According to ML-DFT-r2SCAN, a MgCdTeSe(0001) slab [R3m] has a valence band maximum below the vacuum level of 5.58 eV. According to ML-r2SCAN+rVV10, a MgSnAsP(010) slab [Cc] has a valence band maximum below the vacuum level of 5.54 eV. According to ML-r2SCAN+rVV10, a C24H20Fe2N8Se16(010) slab [P-1] has a valence band maximum below the vacuum level of 4.51 eV. According to ML-r2SCAN+rVV10, a TaON(100) slab [Pbca] has a valence band maximum below the vacuum level of 6.96 eV. According to ML-DFT-r2SCAN, the (010) surface of Ca2MgSb2 [Cmc21] has a valence band maximum below the vacuum level of 3.55 eV. According to ML-DFT-r2SCAN, a Cu3Zn2O5(110) slab [P-1] has a valence band maximum below the vacuum level of 5.31 eV. According to ML-r2SCAN+rVV10, the (010) surface of K2CdO2 [Ibam] has a valence band maximum below the vacuum level of 3.03 eV. At the ML-r2SCAN+rVV10 level, the (31-1) surface of C7H7N5S [C2/c] shows a valence band maximum below the vacuum level of 5.71 eV. According to ML-DFT-r2SCAN, a Mg2CdO3(130) slab [Immm] has a valence band maximum below the vacuum level of 4.80 eV. According to ML-DFT-r2SCAN, the (41-50) surface of Rb5ErHfMo6O24 [R-3c] (remark: 4f levels left out) has a valence band maximum below the vacuum level of 6.77 eV. At the ML-DFT-r2SCAN level, the (01-11) surface of BaZn2N2 [P-3m1] shows a valence band maximum below the vacuum level of 2.55 eV. According to ML-r2SCAN+rVV10, a BaLa5W2O12Cl5(01-1) slab [P-1] has a valence band maximum below the vacuum level of 6.74 eV. According to ML-r2SCAN+rVV10, a CdSiN2(110) slab [I-42d] has a valence band maximum below the vacuum level of 5.74 eV. At the ML-DFT-r2SCAN level, the (11-20) surface of Ca24Hf5SnO36 [P-3] shows a valence band maximum below the vacuum level of 4.56 eV. At the ML-r2SCAN+rVV10 level, the (010) surface of H4Ge2C2OF2 [Imm2] shows a valence band maximum below the vacuum level of 5.73 eV. According to ML-DFT-r2SCAN, a Nb6Zn2Se2S15(100) slab [Pbcn] has a valence band maximum below the vacuum level of 5.77 eV. At the ML-DFT-r2SCAN level, the (010) surface of SrTe2O7 [P212121] shows a valence band maximum below the vacuum level of 7.56 eV. According to ML-DFT-r2SCAN, the (121) surface of BeB2O4 [I-4] has a valence band maximum below the vacuum level of 7.87 eV. At the ML-r2SCAN+rVV10 level, the (201) surface of GeTeSe [Pbcn] shows a valence band maximum below the vacuum level of 5.31 eV. At the ML-DFT-r2SCAN level, a Mg15TaSi16O48(010) slab [Cm] shows a valence band maximum below the vacuum level of 3.20 eV. According to ML-DFT-r2SCAN, the (101) surface of Na2CuMnO4 [Pmn21] has a valence band maximum below the vacuum level of 3.69 eV. At the ML-r2SCAN+rVV10 level, a GaBrCl(120) slab [Cmcm] shows a valence band maximum below the vacuum level of 6.74 eV. According to ML-DFT-r2SCAN, a RbBeOF(010) slab [Pna21] has a valence band maximum below the vacuum level of 4.31 eV. At the ML-DFT-r2SCAN level, a Pb4W3SeO12(001) slab [P21] shows a valence band maximum below the vacuum level of 6.05 eV.